Machine-learning estimates, not calculations

Compound & Case & Functional & Remark & Transition level ε(2+/0) measured from the VBM [eV] \\
\hline
cubic boron arsenide & interstitial F atom next to an As monovacancy (F_i–V_As) & ML-predicted DFT-HSE06 & shallow levels aren't counted & 0.17 \\